Machine-learning estimates, not calculations

We ran ML-estimated r²SCAN+rVV10 on a film of L12 VIr3 (110) on α-CdP2 (110) (remark: this method failed a lab check: work of separation) and found that its W_sep is 2.87 J/m^2.
We ran ML-estimated r²SCAN+rVV10 on a film of L12 NbRh3 (100) on orthorhombic InPO4 (011) (remark: this method failed a lab check: work of separation) and found that its W_sep is 2.25 J/m^2.